Estimates from a network trained on simulations for possibly hypothetical materials.

Within ML-HSE06 + SOC, Hg0.3125Zn0.4375Cd0.25Se0.625Te0.375/Al0.5625Ga0.4375P0.125Sb0.875 on AlP0.125Sb0.875(001) (remark: this method failed a lab check) is found to have an electron barrier from the first layer into the second of 1.02 eV.
Ge0.875Sn0.125/Si0.75Ge0.25 on In0.25Ga0.75As(001) was studied in ML-HSE06 + SOC (remark: this method failed a lab check), where its electron barrier from the first layer into the second equals -0.35 eV.
Ge$_{0.875}$Si$_{0.125}$/germanium, (001) orientation, at the in-plane lattice constant of In$_{0.3125}$Ga$_{0.6875}$P was studied in ML-HSE06 + SOC (remark: this method failed a lab check), where its electron barrier from the first layer into the second equals -0.02 eV.
In$_{0.3125}$Al$_{0.6875}$As$_{0.3125}$Sb$_{0.6875}$/indium phosphide, (110) orientation, at the in-plane lattice constant of AlAs$_{0.875}$Sb$_{0.125}$ was studied in ML-HSE06 + SOC (remark: this method failed a lab check), where its electron barrier from the first layer into the second equals -0.13 eV.
Within ML-HSE06 + SOC, Ge$_{0.96875}$Si$_{0.03125}$/germanium, (001) orientation, at the in-plane lattice constant of Si (remark: this method failed a lab check) is found to have an electron barrier from the first layer into the second of 0.01 eV.
InAs0.1875P0.375Sb0.4375/Al0.8125Ga0.1875As0.125Sb0.875 on InAs0.6875P0.3125(001) was studied in ML-HSE06 + SOC (remark: this method failed a lab check), where its electron barrier from the first layer into the second equals 0.91 eV.
Within ML-HSE06 + SOC, Ga$_{0.375}$In$_{0.625}$As/indium arsenide, (001) orientation, at the in-plane lattice constant of InP (remark: this method failed a lab check) is found to have an electron barrier from the first layer into the second of -0.10 eV.
AlAs0.25Sb0.75/In0.1875Al0.375Ga0.4375Sb on AlSb(110) was studied in ML-HSE06 + SOC (remark: this method failed a lab check), where its electron barrier from the first layer into the second equals -0.05 eV.
Within ML-HSE06 + SOC, In$_{0.375}$Al$_{0.5625}$Ga$_{0.0625}$N/Mg$_{0.1875}$Cd$_{0.25}$Zn$_{0.5625}$O, (0001) orientation, at the in-plane lattice constant of GaN (remark: this method failed a lab check) is found to have an electron barrier from the first layer into the second of -0.24 eV.
GaAs0.4375Sb0.5625/In0.4375Ga0.5625As0.0625P0.4375Sb0.5 on InP(001) was studied in ML-HSE06 + SOC (remark: this method failed a lab check), where its electron barrier from the first layer into the second equals 0.01 eV.
Within ML-HSE06 + SOC, Ge$_{0.4375}$Si$_{0.5625}$/germanium, (110) orientation, at the in-plane lattice constant of Si$_{0.5}$Ge$_{0.5}$ (remark: this method failed a lab check) is found to have an electron barrier from the first layer into the second of 0.13 eV.
Si$_{0.75}$Ge$_{0.21875}$Sn$_{0.03125}$/Sn$_{0.0625}$Ge$_{0.9375}$, (001) orientation, at the in-plane lattice constant of Si$_{0.75}$Ge$_{0.25}$ was studied in ML-HSE06 + SOC (remark: this method failed a lab check), where its electron barrier from the first layer into the second equals 0.28 eV.
Within ML-HSE06 + SOC, Al$_{0.625}$In$_{0.375}$P/gallium arsenide, (001) orientation, at the in-plane lattice constant of In$_{0.375}$Al$_{0.625}$As (remark: this method failed a lab check) is found to have an electron barrier from the first layer into the second of -0.23 eV.
Zn0.0625Cd0.9375Se/Hg0.125Zn0.25Cd0.3125Mg0.3125Se on Zn0.375Cd0.625Se(001) was studied in ML-HSE06 + SOC (remark: this method failed a lab check), where its electron barrier from the first layer into the second equals 0.29 eV.
indium phosphide/Ga$_{0.5625}$Al$_{0.4375}$Sb, (001) orientation, at the in-plane lattice constant of GaSb was studied in ML-HSE06 + SOC (remark: this method failed a lab check), where its electron barrier from the first layer into the second equals 0.84 eV.
Within ML-HSE06 + SOC, Ga$_{0.1875}$In$_{0.8125}$As/GaSb$_{0.3125}$As$_{0.6875}$, (001) orientation, at the in-plane lattice constant of GaAs (remark: this method failed a lab check) is found to have an electron barrier from the first layer into the second of 0.62 eV.
Cd$_{0.8125}$Zn$_{0.1875}$Se/InP$_{0.1875}$As$_{0.8125}$, (001) orientation, at the in-plane lattice constant of Zn$_{0.125}$Cd$_{0.875}$Se was studied in ML-HSE06 + SOC (remark: this method failed a lab check), where its electron barrier from the first layer into the second equals -0.25 eV.
Si$_{0.125}$Ge$_{0.8125}$Sn$_{0.0625}$/In$_{0.75}$Al$_{0.25}$As$_{0.3125}$P$_{0.6875}$, (001) orientation, at the in-plane lattice constant of Si$_{0.375}$Ge$_{0.625}$ was studied in ML-HSE06 + SOC (remark: this method failed a lab check), where its electron barrier from the first layer into the second equals 0.02 eV.
Within ML-HSE06 + SOC, GaAs0.6875P0.3125/Al0.0625Ga0.9375As0.1875P0.8125 on In0.25Ga0.75As(001) (remark: this method failed a lab check) is found to have an electron barrier from the first layer into the second of -0.03 eV.
Within ML-HSE06 + SOC, Ge$_{0.75}$Si$_{0.25}$/Ge$_{0.25}$Si$_{0.75}$, (001) orientation, at the in-plane lattice constant of Si (remark: this method failed a lab check) is found to have an electron barrier from the first layer into the second of -0.19 eV.
Within ML-HSE06 + SOC, indium arsenide/InP$_{0.9375}$As$_{0.0625}$, (001) orientation, at the in-plane lattice constant of InP (remark: this method failed a lab check) is found to have an electron barrier from the first layer into the second of 0.45 eV.
Within ML-HSE06 + SOC, GaSb$_{0.0625}$As$_{0.9375}$/Al$_{0.375}$Ga$_{0.625}$As$_{0.25}$P$_{0.75}$, (110) orientation, at the in-plane lattice constant of GaAs (remark: this method failed a lab check) is found to have an electron barrier from the first layer into the second of 0.21 eV.
Al$_{0.0625}$Ga$_{0.9375}$As$_{0.5625}$Sb$_{0.4375}$/indium phosphide, (001) orientation, at the in-plane lattice constant of GaAs was studied in ML-HSE06 + SOC (remark: this method failed a lab check), where its electron barrier from the first layer into the second equals -0.34 eV.
In0.3125Ga0.6875As0.8125Sb0.1875/Al0.5Ga0.5As0.375Sb0.625 on GaAs0.0625Sb0.9375(001) was studied in ML-HSE06 + SOC (remark: this method failed a lab check), where its electron barrier from the first layer into the second equals 0.89 eV.